Learned estimates of DFT results for possibly hypothetical materials (not simulated directly).

Calculations on SrPdAu4 (F-43m) with ML-r²SCAN yield a R at λ = 633 nm of 62.2 %.